Estimates, from a fitted model

# ML-estimated atomic volume [Å³ per atom]; ML-estimated thermal conductivity [W/(m K)]
YbNi4.91Al7.09 | 14.36 35.3
PrGa1.04Be11.96 (Fm-3c) | 10.52 30.8
SmMn4Ga8 | 15.88 9.0
KInF4 (potassium tetrafluoroindate) (P3_1) | 15.94 2.38
Li2Bi0.98P0.02Au | 18.45 16.0
Sr2Ti2In2As4O | 22.2 1.61
InC6Cl5O8 | 18.54 1.82
Rb2AgSbSe4 | 32.2 0.487
Si3NiNb5 | 15.32 14.7
Sm3W(BrO2)3 | 16.47 1.25
KH2C2SeO4F3 | 13.27 1.04
LaAsS | 23.6 2.07
CaSr3SnN4 (Pnma) | 18.60 2.01
Na2MnPHN3Cl4 | 19.06 1.38
FeCuCCl4O | 21.8 1.23
LuBAu | 15.74 20.2
Sr3Fe2Si7 | 19.44 2.64
Fe7HgO12 (Pnn2) | 10.99 5.3
KNiGaF6 | 13.48 2.65
NaPrPdO3 | 14.01 2.92
RbPrSiS4 | 26.2 0.96
SbSe2PbF | 24.2 0.72
YbRu4Sb12 | 23.1 1.96
AsNi3 | 11.69 13.5
GdFe3Sb2 | 18.42 6.3
Na2Si3H6N8O4 | 10.48 1.96
Ca44Eu7As23 | 29.2 1.64
H4W2C5Br2O3 | 14.61 3.07
Li2Be2Cd4AgAs5 | 19.54 1.60
ordered Ba0.5Ca0.5Eu2O4 | 15.36 2.91
Cu5AlIr2O11 | 10.69 3.43
Cs2MoH10C2O2F4 | 12.64 1.04